Predictions of a model fitted to DFT for known or invented materials (not first-principles results).

With ML-hybrid DFT (HSE06), we obtain for a Mn dopant on an In site in InTm2Na3S6 (C2/m, no. 12) (remark: further charges may be stable; 4f levels left out) a transition level below conduction band (0/-1) of 1.85 eV. With ML-hybrid DFT (HSE06), we obtain for a N dopant on an O site in ZrHfO4 (P-1, no. 2) (remark: further charges may be stable) a transition level below conduction band (0/-1) of 3.32 eV. With ML-hybrid DFT (HSE06), we obtain for H on O's site in SrNb4Ge2O15 (P-1) (remark: further charges may be stable) a transition level below conduction band (0/-1) of 0.40 eV. Calculations on a N dopant on a Se site in SnZnCu2SeS3 (P1, no. 1) with ML-hybrid DFT (HSE06) (remark: further charges may be stable) yield a transition level below conduction band (0/-1) of 0.93 eV. Calculations on antisite Li on the Zn sublattice in ZnLiSi3GeP (R-3m, no. 166) with ML-hybrid DFT (HSE06) (remark: further charges may be stable) yield a transition level below conduction band (0/-1) of 0.96 eV. Calculations on a F dopant on a C site in C3H5N3O2 (Pna21, no. 33) with ML-r2SCAN with HSE06 band edges (remark: further charges may be stable) yield a transition level below conduction band (0/-1) of 2.70 eV. With ML-r2SCAN with HSE06 band edges, we obtain for a Li dopant on a Sr site in Pt2Sr5S9 (P321, no. 150) (remark: further charges may be stable) a transition level below conduction band (0/-1) of 1.90 eV. Calculations on antisite vanadium on the Sb sublattice in SbVO4 (Pbcn, no. 60) with ML-DD-RSH-CAM (remark: further charges may be stable) yield a transition level below conduction band (0/-1) of 1.10 eV. Calculations on a Sr dopant on a Cs site in CrBeCsS3 (Cmcm, no. 63) with ML-r2SCAN+rVV10 with HSE06 band edges (remark: further charges may be stable) yield a transition level below conduction band (0/-1) of 0.01 eV. Calculations on a Si dopant on a B site in Ag2B2OS3 (C2, no. 5) with ML-hybrid DFT (HSE06) (remark: further charges may be stable) yield a transition level below conduction band (0/-1) of 0.58 eV. With ML-hybrid DFT (HSE06), we obtain for a Cu dopant on an O site in GaGeO3 (P-31m, no. 162) (remark: further charges may be stable) a transition level below conduction band (0/-1) of 0.77 eV. With ML-hybrid DFT (HSE06), we obtain for a N dopant on an O site in SrBa4O5 (I4/m, no. 87) (remark: further charges may be stable) a transition level below conduction band (0/-1) of 1.27 eV. With ML-r2SCAN with HSE06 band edges, we obtain for Ca on Ga's site in Ca4TaNbGa2O12 (P-1) (remark: further charges may be stable) a transition level below conduction band (0/-1) of 4.19 eV. Calculations on a Cl dopant on an O site in ZnCa3O4 (Cm, no. 8) with ML-hybrid DFT (HSE06) (remark: further charges may be stable) yield a transition level below conduction band (0/-1) of 0.11 eV. With ML-hybrid DFT (HSE06), we obtain for a S dopant on a F site in AgC6F5 (Cmcm, no. 63) (remark: further charges may be stable) a transition level below conduction band (0/-1) of 2.19 eV. Calculations on a Mg dopant on a Ca site in Ca2AsSe2S (Cmc21, no. 36) with ML-r2SCAN with HSE06 band edges (remark: further charges may be stable) yield a transition level below conduction band (0/-1) of 0.01 eV.